ML-r2SCAN+rVV10 gives 1T-PtTe2 (0001) deposited on cubic V3Si (100) (remark: this method failed a lab check) a W_sep of 2.02 J/m^2. ML-r2SCAN+rVV10 predicts that cubic Rb2PbCl6 (111) deposited on cubic Si (110) (remark: this method failed a lab check) has a W_sep of 1.75 J/m^2. ML-r2SCAN+rVV10 gives rhombohedral PdCoO2 (01-12) deposited on cubic LaP (100) (remark: this method failed a lab check) a W_sep of 1.50 J/m^2. ML-r2SCAN+rVV10 gives bcc Ta (111) deposited on cubic CdTe (110) (remark: this method failed a lab check) a W_sep of 2.06 J/m^2.